Machine-learning estimates for known or invented materials (not calculations):

Calculations on YLaSi in P4/nmm with ML-r2SCAN meta-GGA yield a reflectivity at 550 nm of 49.5 %.

Calculations on YCo₂Ge₂ in Pmmn, No. 59 with ML-r2SCAN meta-GGA yield a reflectivity at 550 nm of 43.6 %.

Calculations on Sr3Al6In12Ir8Au4 in Cmmm with ML-r2SCAN meta-GGA yield a reflectivity at 550 nm of 48.5 %.

With ML-r2SCAN+rVV10, we obtain for CaNdBi₆ in P4/mmm, No. 123 a reflectivity at 550 nm of 71.1 %.

With ML-r2SCAN meta-GGA, we obtain for Mn3RuGa3Al2 in P-62m a reflectivity at 550 nm of 51.4 %.

With ML-r2SCAN meta-GGA, we obtain for Ca₂Rh₃P₃ in Pmmn, No. 59 a reflectivity at 550 nm of 49.1 %.

With ML-r2SCAN meta-GGA, we obtain for DyOsGa3 in Pm-3m a reflectivity at 550 nm of 50.3 %.

With ML-r2SCAN meta-GGA, we obtain for Ti₄BBi₂ in I4/mcm, No. 140 a reflectivity at 550 nm of 48.7 %.

Calculations on SrCoGe in R3m with ML-r2SCAN meta-GGA yield a reflectivity at 550 nm of 44.7 %.

Calculations on HfMgFe₄PRh in P4̄m2, No. 115 with ML-r2SCAN meta-GGA yield a reflectivity at 550 nm of 54.9 %.

Calculations on Mg2RhAg5 in Pbam with ML-r2SCAN meta-GGA yield a reflectivity at 550 nm of 62.0 %.

Calculations on HfCoC in P6̄2m, No. 189 with ML-r2SCAN meta-GGA yield a reflectivity at 550 nm of 46.8 %.

Calculations on BaGaLa in P3m1, No. 156 with ML-r2SCAN meta-GGA yield a reflectivity at 550 nm of 55.2 %.

With ML-r2SCAN meta-GGA, we obtain for Sr₃Cu₈Sn₄ in P6₃mc, No. 186 a reflectivity at 550 nm of 56.4 %.

Calculations on ZrInY₃ in P2₁/m, No. 11 with ML-r2SCAN meta-GGA yield a reflectivity at 550 nm of 51.6 %.

With ML-r2SCAN meta-GGA, we obtain for Ba₂Y₂Zn₅GaNi in Fm3̄m, No. 225 a reflectivity at 550 nm of 54.9 %.

With ML-r2SCAN meta-GGA, we obtain for Pt₂AgAu in R3̄m, No. 166 a reflectivity at 550 nm of 61.8 %.

With ML-r2SCAN meta-GGA, we obtain for La₃Mg₃PdCuGe in P6̄, No. 174 a reflectivity at 550 nm of 59.8 %.

Calculations on Mg4OsO3 in P4/nmm with ML-r2SCAN meta-GGA yield a reflectivity at 550 nm of 30.7 %.

With ML-r2SCAN meta-GGA, we obtain for Pt₅Cu₇ in C222, No. 21 a reflectivity at 550 nm of 64.1 %.

With ML-r2SCAN meta-GGA, we obtain for YPt₅In₂ in I4/mmm, No. 139 a reflectivity at 550 nm of 56.3 %.

Calculations on ordered LaAs₀.₂P₀.₈ in I4/m, No. 87 with ML-r2SCAN meta-GGA yield a reflectivity at 550 nm of 31.0 %.

Calculations on Nb₁₄MoIn in P4/mmm, No. 123 with ML-r2SCAN meta-GGA yield a reflectivity at 550 nm of 60.2 %.

With ML-r2SCAN meta-GGA, we obtain for ScNiIn in Imma a reflectivity at 550 nm of 50.5 %.